ML-r²SCAN gives the (0001) face of Cr3Rh2N2 (R-3m) an adsorption energy of F by r2SCAN of 0.00 eV.
an ML model of the study of adsorption in HSE06 (starting from r2SCAN's structures) gives the (001) face of NbTiAl (P4/nmm) an adsorption energy of N by HSE06 of -2.40 eV.